Learned estimates of DFT results for known or invented materials.

We ran ML-r2SCAN on a-HfO$_{2}$ with a crystalline Pd$_{3}$Ir metal gate (remark: a learned potential made the glass) and found that its rigid work of separation is 1.27 J m⁻².
When a-ZrO$_{2}$ with a crystalline Ru$_{3}$Hf metal gate, interfacial oxygen 7 nm⁻² is calculated with ML-r2SCAN (remark: a learned potential made the glass), the rigid work of separation is 3.71 J m⁻².
When a-ZrO$_{2}$ with a Ta$_{3}$Pt metal gate is calculated with ML-r2SCAN (remark: a learned potential made the glass), the rigid work of separation is 3.63 J m⁻².
We ran ML-r2SCAN on a-HfO$_{2}$ with a crystalline Cr$_{3}$Pt metal gate (remark: a learned potential made the glass) and found that its rigid work of separation is 2.98 J m⁻².
When a-HfO$_{2}$ with a largely disordered Pt$_{3}$Sr metal gate is calculated with ML-r2SCAN (remark: a learned potential made the glass), the rigid work of separation is 2.66 J m⁻².
We ran ML-r2SCAN on a-Al$_{2}$O$_{3}$ with a crystalline NbPt metal gate (remark: a learned potential made the glass) and found that its rigid work of separation is 2.91 J m⁻².
When a-Al$_{2}$O$_{3}$ with a crystalline RuTi metal gate is calculated with ML-r2SCAN (remark: a learned potential made the glass), the rigid work of separation is 3.46 J m⁻².
We ran ML-r2SCAN on a-ZrO$_{2}$ with an Au$_{3}$Sc metal gate, interfacial oxygen 4.5 nm⁻² (remark: a learned potential made the glass) and found that its rigid work of separation is 4.17 J m⁻².
We ran ML-r2SCAN on a-ZrO$_{2}$ with a NiSi$_{3}$ metal gate (remark: a learned potential made the glass) and found that its rigid work of separation is 1.87 J m⁻².
When a-HfSiO$_{4}$ with a crystalline HfC metal gate is calculated with ML-r2SCAN (remark: a learned potential made the glass), the rigid work of separation is 1.23 J m⁻².
When a-ZrO$_{2}$ with a Co$_{3}$Ir metal gate, interfacial oxygen 2 nm⁻² is calculated with ML-r2SCAN (remark: a learned potential made the glass), the rigid work of separation is 2.41 J m⁻².
When a-SiO$_{2}$ with a Re$_{3}$Au metal gate is calculated with ML-r2SCAN (remark: a learned potential made the glass), the rigid work of separation is 0.37 J m⁻².
We ran ML-r2SCAN on a-HfO$_{2}$ with a crystalline TiAl metal gate (remark: a learned potential made the glass) and found that its rigid work of separation is 3.18 J m⁻².
When a-HfSiO$_{4}$ with a Nb$_{3}$Mo metal gate is calculated with ML-r2SCAN (remark: a learned potential made the glass), the rigid work of separation is 2.03 J m⁻².
We ran ML-r2SCAN on Ir3Ti on amorphous ZrO2 with 4.5 O/nm² between them (remark: a learned potential made the glass) and found that its rigid work of separation is 3.58 J m⁻².
When Ti3Al on amorphous Al2O3 with 7 O/nm² between them is calculated with ML-r2SCAN (remark: a learned potential made the glass), the rigid work of separation is 2.36 J m⁻².